{"compound": "cobalt distannide(001) slab", "space_group": "I4/mcm", "method": "ML-r2SCAN", "surface formation energy [J m-2]": 0.78}
{"compound": "amorphous Al37Sn35In15Ga13 oxide", "method": "ML-r2SCAN+rVV10", "remark": "a learned potential made the glass", "energy of formation ΔE_f [eV per atom]": -2.28}